hexagonal perovskite Ba5Nb4O15(0001)/trigonal SiO2(10-10) | ML-r2SCAN+rVV10 (remark: this method failed a lab check) | work of separation 1.6 J/m²
amorphous Ta0.55Si0.23Zr0.15B0.07O2.24 | ML-r2SCAN+rVV10 (remark: a learned potential made the glass) | density 5.8 g/cm³
PdCd15O8C8 [C2, monoclinic] | ML-HSE06 | estimated band gap 0.3 eV
Al0.125Ga0.875As0.5625P0.4375/GaAs interface, strained to In0.5Ga0.5P (001) | ML-HSE06 + spin-orbit coupling (remark: this method failed a lab check) | hole barrier from the first layer into the second -0.2 eV
WNi4 contact on CdTe(110) | ML-r2SCAN | interface energy 1.2 J/m²
(100) Sn2I3F13 surface [P-1, triclinic] | ML-r2SCAN | ionization potential 7.9 eV
BiZnMn14 [Amm2, orthorhombic] | ML-r2SCAN | formation energy 0.0 eV per atom
apatite-type strontium chlorovanadate | ML-HSE06 | electronic permittivity 3.1
CaGe on InAlAs2(110) | ML-r2SCAN | interface energy -0.3 J/m²
Hf3Ba2O8 [C2/m, monoclinic] | ML-r2SCAN+rVV10 | mean electron effective mass 0.9 electron masses
(001) Cu3InZnAl3La2 surface [P4mm, tetragonal] | ML-RPBE | adsorption energy of O by RPBE -2.1 eV
NpYClO2F9 [Cmcm, orthorhombic] | ML-r2SCAN+rVV10 | hole mass 25 m_e